BaZr4Si2 [C2/c, no. 15] / ML-r²SCAN / longitudinal sound speed: 4.81 km/s
La8MgCu2 [C2/m] / ML-r²SCAN / longitudinal sound speed: 2.89 km/s
Er2RuAl [P4/mmm, no. 123] / ML-r²SCAN / longitudinal sound speed: 4.17 km/s
Np2Mn2Sb4Te11 [I-4, no. 82] / ML-r²SCAN+rVV10 / longitudinal sound speed: 3.05 km/s
HfTeSe [C2/m, no. 12] / ML-r²SCAN+rVV10 / longitudinal sound speed: 2.77 km/s
Ra5Nb2O9Cl2 [P63/mmc, no. 194] / ML-r²SCAN / longitudinal sound speed: 3.68 km/s
Pr3InN [Pm-3m, no. 221] / ML-r²SCAN+rVV10 / longitudinal sound speed: 4.64 km/s
Sr2YZrSb4 [P2/m] / ML-r²SCAN+rVV10 / longitudinal sound speed: 3.92 km/s
LaAuB2Ge [I4mm, no. 107] / ML-r²SCAN / longitudinal sound speed: 4.88 km/s
CsBH4 [P42/nmc, no. 137] / ML-r²SCAN / longitudinal sound speed: 2.81 km/s
ZnTiCu4Ru2 [P4/mmm, no. 123] / ML-r²SCAN / longitudinal sound speed: 5.35 km/s
Ba2NpMoO6 [C2/m, no. 12] / ML-r²SCAN+U / longitudinal sound speed: 5.17 km/s
Ag3V3B4 [Amm2, no. 38] / ML-r²SCAN / longitudinal sound speed: 6.05 km/s
Pr3SbO7 [C222, no. 21] / ML-r²SCAN / longitudinal sound speed: 5.99 km/s
V4Fe3Te18S6O10 [P-1, no. 2] / ML-r²SCAN+U / longitudinal sound speed: 2.70 km/s
Np3Sb8Te3Se9 [P4/nmm] / ML-r²SCAN+rVV10 / longitudinal sound speed: 3.26 km/s
Sc4Rh2RuGa [R-3m] / ML-r²SCAN / longitudinal sound speed: 5.49 km/s
GdNi2B2C [I4/mmm, no. 139] / ML-r²SCAN / longitudinal sound speed: 6.13 km/s
Sc2RuAl3 [R-3m, no. 166] / ML-r²SCAN / longitudinal sound speed: 7.13 km/s
CaAgSb [P63/mmc] / ML-r²SCAN+rVV10 / longitudinal sound speed: 3.85 km/s
NiSn(AlO3)2 [R-3, no. 148] / ML-r²SCAN+U / longitudinal sound speed: 7.85 km/s
Fe3Pt2Cu2Ni4 [Immm] / ML-r²SCAN / longitudinal sound speed: 5.14 km/s
Fe4Ni4Sn4Pd7Pt7 [P-1, no. 2] / ML-r²SCAN / longitudinal sound speed: 4.45 km/s
TaNi2SbTe2 [P21/m] / ML-r²SCAN+rVV10 / longitudinal sound speed: 2.98 km/s